At the ML-r2SCAN+rVV10 level, Sc4GeBiTe2 (P2/m, No. 10) shows an elastic stiffness constant C12 of 37 GPa.

At the ML-r²SCAN level, Al7Mg2 (P-31m, No. 162) shows an elastic stiffness constant C12 of 50 GPa.